According to ML-r²SCAN and r²SCAN+rVV10, tetragonal K₉Se₁₄TlV₃Y (P4̄2m) has an ε(0) of 8.6. At the ML-DFT-r2SCAN level, amorphous Al61Ge31Zr8 oxide (remark: a learned potential made the glass) shows a zero-frequency dielectric constant of 9.6. According to ML-r²SCAN+rVV10 with HSE06 band edges, monolayer h-BN on Sb(0001) (remark: this method failed a lab check) has an n-type Schottky barrier of 3.09 eV. According to ML-r²SCAN with HSE06 band edges, a vacant Sc site in cubic PPdSc (F4̄3m) (at the chemical potential limit most favorable to the defect) (remark: further charges may be stable) has a formation energy (EF = Eg/2) of 0.92 eV.